{"compound": "Mn2PtCa", "space_group": "F-43m", "system": "(331) surface", "method": "ML-r2SCAN+rVV10", "surface energy γ [J m⁻²]": 1.14}
{"compound": "Ag2SnTe2S", "space_group": "No. 36", "method": "ML-r2SCAN+rVV10", "shear modulus G [GPa]": 11.5}
{"compound": "Ir (iridium)", "space_group": "No. 225", "system": "Cu at infinite dilution", "method": "ML-DFT (r2SCAN)", "solution energy referenced to the solute's elemental chemical potential [eV]": 0.48}
{"compound": "HfFePb2O6", "space_group": "No. 7", "method": "ML-DFT (r2SCAN)", "heat of formation [eV atom⁻¹]": -2.04}
{"compound": "La6CoRh2", "space_group": "No. 14", "method": "ML-DFT (r2SCAN)", "estimated energy band gap [eV]": 0.00}
{"compound": "amorphous Ta49Si30Ti21 oxide", "method": "an ML model of a learned potential", "mass density ρ_m [g/cm³]": 4.83}
{"compound": "InAs1−xPx (x = 0.75)/InxAl1−xAs (x = 0.3125) (substrate: InP(110))", "method": "ML-HSE06+SOC", "remark": "this method failed a lab check", "conduction band offset E_c(In0.3125Al0.6875As) − E_c(InAs0.25P0.75) [eV]": 0.51}
{"compound": "Au3Ti on amorphous HfO2 with 7 O/nm² between them", "method": "ML-DFT (r2SCAN)", "remark": "a learned potential made the glass", "W_sep (unrelaxed) [J m⁻²]": 4.02}
{"compound": "BaNiO3 (barium nickel trioxide)", "space_group": "No. 166", "method": "ML-r2SCAN+U", "estimated energy band gap [eV]": 1.05}
{"compound": "amorphous SiYAlON (14.7 at.% Si, 13.5 at.% Y, 11.5 at.% Al, 46.3 at.% O and 13.8 at.% N)", "method": "an ML model of a learned potential", "mass density ρ_m [g/cm³]": 3.73}
{"compound": "AlxGa1−xN (x = 0.625)/InxAl1−xN (x = 0.375) (substrate: GaN(0001))", "method": "ML-HSE06+SOC", "remark": "this method failed a lab check", "conduction band offset E_c(In0.375Al0.625N) − E_c(Al0.625Ga0.375N) [eV]": -1.15}
{"compound": "ordered Cd0.5Zn0.5Se", "space_group": "No. 160", "system": "Se antisite on the Zn site", "method": "ML-hybrid DFT (HSE06)", "remark": "further charges may be stable", "(+/0) CTL above the VBM [eV]": 0.41}
{"compound": "ZrFe4As2(100)", "space_group": "No. 136", "method": "ML-DFT (r2SCAN)", "WF [eV]": 4.16}
{"compound": "Ag2LaGaTe4(0001)", "space_group": "No. 182", "system": "from the bulk band edges", "method": "ML-r2SCAN+rVV10", "IP [eV]": 4.95}
{"compound": "amorphous SrGeON (22.4 at.% Sr, 21.6 at.% Ge, 37 at.% O and 19 at.% N)", "method": "an ML model of a learned potential", "mass density ρ_m [g/cm³]": 4.29}
{"compound": "Ti5VC6", "space_group": "No. 12", "method": "ML-DFT-LDA", "estimated energy band gap [eV]": 0.00}